Predictions of a model fitted to DFT for materials that may not exist:

crystal	theory	n-SBH [eV]
Pb(001) on Ti-ended CaTiO3(010) (orthorhombic perovskite structure)	ML-r²SCAN+rVV10 with HSE06 band edges	0.40
potassium(110)–orthorhombic perovskite-type lanthanum indate (100) interface	ML-r²SCAN+rVV10 with HSE06 band edges	0.75
lead(001)–wurtzite-type zinc oxide (10−10) interface	ML-r²SCAN+rVV10 with HSE06 band edges	-0.05
cadmium(0001)–fluorite-type cadmium fluoride (110) interface	ML-r²SCAN+rVV10 with HSE06 band edges	0.47
copper(001)–rhombohedral trifluoride-type aluminum fluoride (01−12) interface	ML-r²SCAN+rVV10 with HSE06 band edges	1.95
bismuth(0001)–zircon-type scandium phosphate (100) interface	ML-r²SCAN+rVV10 with HSE06 band edges	1.91
antimony(0001)–Sr-terminated orthorhombic perovskite-type strontium hafnate (101) interface	ML-r²SCAN+rVV10 with HSE06 band edges	3.75
osmium(0001)–Hf-terminated orthorhombic perovskite-type strontium hafnate (010) interface	ML-r²SCAN+rVV10 with HSE06 band edges	2.73
Sn(100) on Si3N4(10−10) (β-silicon nitride structure)	ML-r²SCAN+rVV10 with HSE06 band edges	3.48
cadmium(0001)–wurtzite-type gallium nitride (11−20) interface	ML-r²SCAN+rVV10 with HSE06 band edges	1.11
tin(100)–zircon-type scandium phosphate (100) interface	ML-r²SCAN+rVV10 with HSE06 band edges	2.01
thallium(0001)–paratellurite-type tellurium dioxide (101) interface	ML-r²SCAN+rVV10 with HSE06 band edges	1.29